ML estimates for real and hypothetical materials (not first-principles results):

| Crystal | Symmetry | System | Theory | Surface energy σ [J/m²] |
|---|---|---|---|---|
| H₂SbO₄ | P1̄, no. 2 | (001) facet | ML-r2SCAN+U+rVV10 | 0.26 |
| La₂H₄S | R3̄m, no. 166 | (0001) facet | ML-r2SCAN+rVV10 | 0.73 |
| SrCa₂Ru₃Si₉ | Fmm2, no. 42 | (313) facet | ML-r2SCAN | 1.23 |
| MgPbO₃ | Pnma, no. 62 | (111) facet | ML-r2SCAN | 1.10 |
| YAgRh | C2/m | (001) surface | ML-r2SCAN+rVV10 | 1.34 |
| Sc₆RhAg₅ | Cmmm, no. 65 | (010) facet | ML-r2SCAN | 1.20 |
| Zn₈Co₃SO₈F₄ | P1, no. 1 | (110) facet | ML-r2SCAN | 0.74 |
| SrBi₈Sc₇O₂₄ | P1̄, no. 2 | (101̄) facet | ML-r2SCAN | 0.80 |
| TlInCuPt₄Au | P4̄, no. 81 | (101) facet | ML-PBEsol | 1.24 |
| Mg3NbO5 | C2/m | (201) surface | ML-r2SCAN | 1.23 |
| bismuth arsenide (BiAs) | C2/m, no. 12 | (101) facet | ML-r2SCAN | 0.20 |
| Rh₅Ir₄Zn | P4/mmm, no. 123 | (001) facet | ML-r2SCAN | 2.12 |